| compound | space group | system | method | remark | result |
|---|---|---|---|---|---|
| Ca2NiCu | R3m | (11-20) surface | ML-r2SCAN+rVV10 | - | work function 2.98 eV |
| orthorhombic arsenic(II) sulfide | P2₁2₁2₁, #19 | (120)-oriented surface, from the bulk band edges | ML-r2SCAN+rVV10 | - | ionization energy 5.64 eV |
| Mg2(O2)F5 | Cmmm | - | ML-r2SCAN0 | - | electronic permittivity 2.43 |
| monolayer MoTe2 on Ti(11-20) | - | - | ML-r2SCAN+rVV10 | - | unrelaxed work of separation 2.40 J/m² |
| Cs7SrPu7Al4Bi7O49 | P21 | - | ML-DFT (r2SCAN) | - | mean electron mass 16.7 m_e |
| tetragonal CuLa₂BaO₅ | I4cm, #108 | - | ML-DFT (r2SCAN) | - | mean electron mass 7.0 m_e |
| AlAs₀.₅₆₂₅Sb₀.₄₃₇₅/In₀.₆₂₅Al₀.₂₅Ga₀.₁₂₅As₀.₅P₀.₅ on a (001) InP substrate | - | - | ML-HSE06 with spin–orbit coupling | this method failed a lab check | electron barrier from the first layer into the second -0.44 eV |
| cubic NaF(100)/monoclinic Gd₃BiO₃(100) interface | - | - | ML-r2SCAN+rVV10 | this method failed a lab check | work of separation 0.53 J/m² |